Throughout this document, values are a machine-learned model's estimates of what the named functional would produce, not calculations or measurements. Some random noise has been added.

Entry for an extra Au atom between lattice sites in the first coordination shell of one Nb atom in place of a host Si atom in SiGe (F-43m): ML-HSE06 neutral-state binding energy = 1.36 eV.
The ML-HSE06 data give the neutral-interstitial binding energy for the As2V cluster in Ge (Fd-3m) with Cr at an interstitial site attached as about 3.0 eV.
For interstitial Ta with an extra H atom between lattice sites as its nearest neighbour in Ge, we find the ML-HSE06 binding energy (cost of moving the two defects far apart, all species neutral) to be 1.9 eV.
Here the association energy (energy released on pairing, with all species neutral) for the first-neighbour pair formed by the Zn_Ge substitutional defect and the Sb-on-Si substitution in SiGe is given by ML-HSE06 as about 1.9 eV.
Within the ML-HSE06 approximation, the neutral-pair binding energy (positive when the pair is more stable than its separate neutral parts) for a defect pair in silicon with interstitial Zr next to an extra Ti atom between lattice sites takes the value 1.4 eV.
The neutral-pair binding energy that ML-HSE06 assigns to germanium with interstitial Nb sitting right next to Pt on the Ge sublattice is about 1.66 eV.
ML-HSE06 | a complex of Pt substituting for Ge and Na at an interstitial site at nearest-neighbour separation in SiGe, ordered as zinc blende (the real alloy is random) | neutral-pair binding energy (positive when the pair is more stable than its separate neutral parts) | 1.2 eV
